All values below are estimates from a machine-learned model of what the named method would give, not calculations or measurements. Some random noise has been added.

The ML-estimated r2SCAN result for the dopant segregation energy of Cu at an interstitial site sitting between the FeCo2Si film and the Si(110) surface (remark: an idealized interface) is about -2.2 eV.
The ML-estimated r2SCAN functional places the segregation energy (minimum dopant energy over interface sites minus its energy within the semiconductor) for the Ru_i defect at an interface site in the Yb/Ge(111) stack (remark: an idealized interface) at -2.10 eV.
Density functional theory with ML-estimated r2SCAN puts the interface segregation energy (lowest-energy interface site minus semiconductor bulk site) for Mg on a host lattice site sitting between the Ti3Rh5 film and the Si(111) surface (remark: an idealized interface) at -2.55 eV.
In the ML-estimated r2SCAN description of Se on a host lattice site at the interface that Si(001) forms with Ti (hcp) (remark: an idealized interface), the dopant segregation energy (positive if the dopant prefers the semiconductor interior to every interface site) is about -2.5 eV.
Using ML-estimated r2SCAN, we find that the bulk-to-interface transfer energy (dopant energy at the best interface site minus that in the semiconductor) for Sb on a host lattice site at the interface that Ge(111) forms with MoSi2 (remark: an idealized interface) is -1.2 eV.
Here the dopant segregation energy (positive if the dopant prefers the semiconductor interior to every interface site) for one Ta atom in an interstitial position at the interface of SiGe(110) with an overlayer of C49-TiSi2 (C49) (remark: an idealized interface) is given by ML-estimated r2SCAN as -2.6 eV.
For reference, the ML-estimated r2SCAN segregation energy (minimum dopant energy over interface sites minus its energy within the semiconductor) for the Mg/Si(111) interface with Bi on a host lattice site (remark: an idealized interface) is -1.1 eV.
Question: For the Ga_Si substitutional defect located at the SiGe(110)/AuCu boundary (remark: an idealized interface), what is the interfacial segregation energy in ML-estimated r2SCAN? Answer: -0.9 eV.
Based on ML-estimated r2SCAN, the segregation energy (best interface site versus semiconductor bulk, negative values favour pile-up) for Ta at an interstitial site at the interface that Ge(001) forms with Ca5Ge3 (remark: an idealized interface) is estimated at -1.60 eV.
[ML-estimated r2SCAN] The segregation energy (negative when the best interface site is more stable than a site inside the semiconductor) for a single Zn interstitial at an interface site in the Ta/Si(001) stack (remark: an idealized interface) is about -2.0 eV.
Density functional theory with ML-estimated r2SCAN puts the interfacial segregation energy for C on the Si sublattice at the junction of Er and Si(110) (remark: an idealized interface) at -1.2 eV.
With the ML-estimated r2SCAN functional, the segregation energy per atom (most stable interface position minus a position inside the semiconductor) for the Hf_i defect located at the SiGe(001)/Mo boundary (remark: an idealized interface) works out to about -2.7 eV.
The bulk-to-interface segregation energy for an interface between amorphous Zn0.7Zr0.3O1.3 and Si(001) containing Cr at an interstitial site (remark: an idealized interface; a learned potential made the glass), according to ML-estimated r2SCAN, is 0.3 eV.
